| Compound | Method | Remark | Electron barrier height [eV] |
|---|---|---|---|
| Ta5B6/4H-SiC (000-1) contact | ML-r2SCAN with HSE06 band edges | this method failed a lab check | 1.03 |
| MoIr3/GaN (000-1) contact | ML-r2SCAN with HSE06 band edges | this method failed a lab check | 1.34 |
| MoPt2Si3/ZnSe (001) contact | ML-r2SCAN with HSE06 band edges | this method failed a lab check | 1.24 |
| Ta2Ni/Ge (110) contact | ML-r2SCAN with HSE06 band edges | this method failed a lab check | 0.56 |
| Eu on AlGaN2(0001) | ML-r2SCAN with HSE06 band edges | this method failed a lab check | 0.67 |
| Re/Si (111) contact, with interfacial Hf | ML-r2SCAN with HSE06 band edges | this method failed a lab check | 0.46 |
| Nb3Rh/GaAs (110) contact | ML-r2SCAN with HSE06 band edges | this method failed a lab check | 0.54 |
| Ni2Si/GaN (10-10) contact | ML-r2SCAN with HSE06 band edges | this method failed a lab check | 0.95 |
| YNi3/Si (001) contact, with interfacial Er | ML-r2SCAN with HSE06 band edges | this method failed a lab check; 4f levels left out | 0.25 |
| TiB/ZnS (001) contact | ML-r2SCAN with HSE06 band edges | this method failed a lab check | 1.05 |
| Zr5Pb3/SiGe (001) contact | ML-r2SCAN with HSE06 band edges | this method failed a lab check | 0.50 |
| PtAl2/AlN (10-10) contact | ML-r2SCAN with HSE06 band edges | this method failed a lab check | 2.83 |
| MgAg/InP (110) contact | ML-r2SCAN with HSE06 band edges | this method failed a lab check | 0.26 |
| ScPd/CdZnTe2 (001) contact | ML-r2SCAN with HSE06 band edges | this method failed a lab check | 0.46 |
| Er5Si3 on BAs(110) | ML-r2SCAN with HSE06 band edges | this method failed a lab check; 4f levels left out | 1.42 |
| Zr3Si2 on GaN(000-1) | ML-r2SCAN with HSE06 band edges | this method failed a lab check | 0.76 |
| YZn on Si(110), with segregated Ti | ML-r2SCAN with HSE06 band edges | this method failed a lab check | 0.33 |
| PtSi on 4H-SiC(0001) | ML-r2SCAN with HSE06 band edges | this method failed a lab check | 1.83 |
| Ta5Si3 on O-terminated diamond(110) | ML-r2SCAN with HSE06 band edges | this method failed a lab check | 3.30 |
| NiZn/H-terminated diamond (111) contact | ML-r2SCAN with HSE06 band edges | this method failed a lab check | 4.73 |
| HfRh3 on Si(001), with segregated Al | ML-r2SCAN with HSE06 band edges | this method failed a lab check | 0.61 |
| Pd2Ga on diamond(111) | ML-r2SCAN with HSE06 band edges | this method failed a lab check | 4.19 |
| PtSb/ZnO (000-1) contact | ML-r2SCAN with HSE06 band edges | this method failed a lab check | 0.79 |
| PdCu on BeTe(001) | ML-r2SCAN with HSE06 band edges | this method failed a lab check | 1.96 |